Estimated by a model fitted to DFT

| Formula | Functional | Work of separation [J m⁻²] |
|---|---|---|
| C2/m MgV2O6(001) with an I41/amd ScPO4(110) overlayer | ML-estimated r2SCAN+rVV10 | 1.06 |
| Pm-3m HoHg(100) on R-3c Ti2O3(0001) | ML-estimated r2SCAN+rVV10 | 2.95 |